Estimates, from a fitted model

For each compound: ML-estimated atomic volume Ω [Å³ per atom]; ML-estimated formation enthalpy [eV/atom]; ML-estimated fusion temperature [kelvin]; ML-estimated heat conductivity [W/(m K)]; ML-estimated indentation hardness [GPa]
RbFeC4NF9 = 14.29, -1.7, 469, 1.16, 1.72
Li2Y5Ga9 intermetallic = 20.3, -0.64, 1391, 10.9, 4.67
GdMnSi2 (gadolinium manganese silicide) = 17.07, -0.65, 1696, 5.2, 7.3
NaGaSe2 = 24.2, -1.0, 1042, 1.62, 1.31
CaHfMnF4 (calcium hafnium manganese fluoride) (P213, cubic) = 14.46, -3.2, 1395, 1.95, 5.4
LiAlSO4F = 10.37, -2.6, 1073, 4.12, 5.3
In4ZnH4N6 = 11.98, -0.10, 1172, 6.5, 5.7
PrIn2Rh intermetallic = 22.2, -0.70, 1444, 16.1, 2.98